Learned estimates of DFT results for real and hypothetical materials

## CaZn₂Zr [P4/mmm]
ML-r²SCAN results
Poisson ratio: 0.252

## Pd₄Sc₃SnY₂ [P-6m2]
ML-r²SCAN results
Poisson ratio: 0.383

## Mo₈O₁₀Zn [I4₁md]
ML-r²SCAN results
Poisson ratio: 0.319

## ordered SrTe₀.₈S₀.₂ [P1]
ML-r2SCAN+rVV10 results
Poisson ratio: 0.240

## H₆O₆Rb₂Ti [R-3]
ML-r2SCAN+rVV10 results
Poisson ratio: 0.274

## AlS (aluminum monosulfide) [R-3m]
ML-r2SCAN+rVV10 results
Poisson ratio: 0.247

## Ba₅Ca₁₂Sr₈Zn₅ [P-3]
ML-r²SCAN results
Poisson ratio: 0.310

## ordered Sn₀.₂₅Ge₀.₂₅Si₀.₅ [I-42d]
ML-r²SCAN results
Poisson ratio: 0.217